Estimated by a model fitted to DFT

P21/m MoTe2(001) on C2/c GdNbO4(010) by ML-predicted r²SCAN+rVV10 (remark: this method failed a lab check: work of separation) → interfacial work of separation 0.25 J m-2
Pd(001)/rock salt-structured LiCl(110) by ML-predicted r²SCAN+rVV10 (remark: this method failed a lab check: a work of adhesion's change between two substrates) → interfacial work of separation 0.76 J m-2
tetragonal Ta$_{2}$Si(101) on orthorhombic OsP$_{2}$(010) by ML-predicted r²SCAN+rVV10 (remark: this method failed a lab check: work of separation) → interfacial work of separation 3.41 J m-2
Pm-3m Cu3Au(100) on P42/nmc HfO2(001) by ML-predicted r²SCAN+rVV10 (remark: this method failed a lab check: work of separation) → interfacial work of separation 1.19 J m-2